Estimates, from a fitted model

Columns: ML-estimated bandgap [eV]; ML-estimated Debye temperature [K]; ML-estimated heat of formation [eV per atom]
PbTe0.5P0.175Se0.175S0.15: 0.40 161 -0.35
Sr2VCoO6: 1.14 449 -2.62
zinc mercury selenide (Zn0.18Hg0.82Se): 0.43 160 -0.31
Cl3InO20Rb4Ti3: 3.43 305 -1.56
potassium lithium vanadium oxide (KLiV2O6): 2.91 331 -2.43
cadmium zinc telluride (Cd0.01Zn0.99Te): 2.26 224 -0.60
PrZnP0.94As0.06O: 1.95 368 -2.03
K3BSe3: 2.88 163 -1.07